Predictions of a model fitted to DFT (not calculations):

ML-r2SCAN+rVV10 run on Ag2Te2Se (110) surface (C2/m) finished: specific surface energy = 0.34 J/m2
ML-DFT-r2SCAN run on NbMn2 (10-12) surface (P63/mmc) finished: specific surface energy = 2.41 J/m2
ML-DFT-r2SCAN run on Sc (Fm-3m), (100) surface finished: specific surface energy = 1.18 J/m2
ML-DFT-r2SCAN run on Sr2BiNbO6 (R3), (0001) surface finished: specific surface energy = 0.65 J/m2
ML-DFT-r2SCAN run on C8H12N6O4 (10-2) surface (P21/c) finished: specific surface energy = 0.15 J/m2
ML-r2SCAN+rVV10 run on CaPtH6 (100) surface (F-43m) finished: specific surface energy = 0.36 J/m2
ML-DFT-r2SCAN run on LaZn3P3 (P63/mmc), (10-10) surface finished: specific surface energy = 0.64 J/m2
ML-r2SCAN+rVV10 run on Cu3In3Al2P2S6 (211) surface (P1) finished: specific surface energy = 0.77 J/m2
ML-DFT-r2SCAN run on BaGa3Bi2 (30-31) surface (P6/mmm) finished: specific surface energy = 0.34 J/m2
ML-r2SCAN+rVV10 run on KRu4Al2As2 (001) surface (I4/mmm) finished: specific surface energy = 0.35 J/m2
ML-DFT-r2SCAN run on LaY2Mg2 (114) surface (I4/mmm) finished: specific surface energy = 0.98 J/m2
ML-DFT-r2SCAN run on MgGeO3 (001) surface (Pnma) finished: specific surface energy = 1.37 J/m2